# Neural-network predictions for known or invented materials (not simulated directly)

[ML-r2SCAN] niobium vanadium gallium nitride (NbV₃Ga₂N₂) (#156): bare plasma frequency ωpl = 3.02 eV
[ML-r2SCAN] YIn/SiGe (100) metal-semiconductor junction: specific interfacial energy = -0.27 J m⁻²
[ML-r2SCAN] calcium metaniobate (CaNb₂O₆) (#162): electron band mass = 3.6 m0
[ML-r2SCAN+rVV10] CaGdCuSeS₂ (#63), (010) surface: E_vac − E_VBM = 3.53 eV
[ML-r2SCAN] Cu3HfS4 (Amm2), (013) surface: surface energy = 0.46 J m⁻²
[ML-RPBE] TlAlSi₃O₈ (#2), (010) surface: E_ads(N) from RPBE = 2.36 eV
[ML-r2SCAN+rVV10 with HSE06 band edges] Sr-terminated SrHfO₃ (010)/Cr (110) interface: electron injection barrier = 1.84 eV
[ML-r2SCAN] amorphous Sb76Y24 oxide (remark: a learned potential made the glass): estimated E_gap (incl. tail states) = 2.75 eV
[ML-r2SCAN+rVV10] SiN₀.₀₈₇ glass (density 2.257 g/cm³) (remark: a learned potential made the glass): Young's modulus E = 116 GPa
[ML-r2SCAN+rVV10] amorphous In70Ge22Si8 oxide (remark: a learned potential made the glass): mass density = 6.02 g/cm³
[ML-HSE06] cerium copper mercury arsenide (Ce₃Cu₂Hg₂As₄) (#164): estimated bandgap energy = 0.00 eV
[ML-r2SCAN] CsRb(NO₃)₂ (#15), (201) surface: surface energy = 0.15 J m⁻²
[ML-r2SCAN] Ga6Cu2PAuSe5 (P1): estimated bandgap energy = 0.56 eV
[ML-r2SCAN] copper palladium arsenide (Cu₂Pd₃As₂) (#160): compression modulus = 137 GPa
[ML-r2SCAN] Co₄GeC₂ (#63), (130) surface: r²SCAN ΔE_ads(H) = -0.55 eV
[ML-r2SCAN+rVV10] Ge/Al-doped Nb₂O₅ glass (5 cation % Ge and 2 cation % Al) (remark: a learned potential made the glass): Young's modulus E = 64 GPa